{"formula": "cubic SrO (100)/hexagonal Ca₅P₃O₁₂F (0001) heterojunction", "xc": "ML-r²SCAN+rVV10 with HSE06 band edges", "valence band step from Ca₅P₃O₁₂F to SrO [eV]": 1.93}
{"formula": "cubic CaO (100)/cubic Ge (100) heterojunction", "xc": "ML-r²SCAN+rVV10 with HSE06 band edges", "valence band step from Ge to CaO [eV]": -3.22}
{"formula": "cubic KTaO₃ (110)/tetragonal ZnSb₂O₆ (100) heterojunction", "xc": "ML-r²SCAN+rVV10 with HSE06 band edges", "valence band step from ZnSb₂O₆ to KTaO₃ [eV]": 0.38}
{"formula": "rhombohedral BaSnF₆ (01-12)/cubic CrN (100) heterojunction", "xc": "ML-r²SCAN+rVV10 with HSE06 band edges", "valence band step from CrN to BaSnF₆ [eV]": -5.83}
{"formula": "tetragonal NdOCl (001)/cubic GaAs (111)B heterojunction", "xc": "ML-r²SCAN+rVV10 with HSE06 band edges", "remark": "4f levels left out", "valence band step from GaAs to NdOCl [eV]": -3.18}
{"formula": "Fm-3m K2O(111) on F-43m GaAs(111)B", "xc": "ML-r²SCAN+rVV10 with HSE06 band edges", "valence band step from GaAs to K₂O [eV]": -1.02}
{"formula": "monoclinic XeF₄ (10-2)/cubic ZrO₂ (111) heterojunction, lattice match 2", "xc": "ML-r²SCAN+rVV10 with HSE06 band edges", "valence band step from ZrO₂ to XeF₄ [eV]": -1.15}
{"formula": "monoclinic BiVO₄ (010)/cubic Xe (111) heterojunction", "xc": "ML-r²SCAN+rVV10 with HSE06 band edges", "valence band step from Xe to BiVO₄ [eV]": 0.21}
{"formula": "monoclinic ZrSe₃ (001)/trigonal HfS₂ (0001) heterojunction", "xc": "ML-r²SCAN+rVV10 with HSE06 band edges", "valence band step from HfS₂ to ZrSe₃ [eV]": 0.96}
{"formula": "orthorhombic PdS₂ (001)/cubic Bi₁₂GeO₂₀ (110) heterojunction", "xc": "ML-r²SCAN+rVV10 with HSE06 band edges", "valence band step from Bi₁₂GeO₂₀ to PdS₂ [eV]": 1.00}
{"formula": "cubic MgS (100)/orthorhombic SrY₂O₄ (001) heterojunction", "xc": "ML-r²SCAN+rVV10 with HSE06 band edges", "valence band step from SrY₂O₄ to MgS [eV]": 1.17}
{"formula": "tetragonal InGaP₂ (112) [zincblende (110)]/cubic ZnGa₂O₄ (100) heterojunction", "xc": "ML-r²SCAN+rVV10 with HSE06 band edges", "valence band step from ZnGa₂O₄ to InGaP₂ [eV]": 2.96}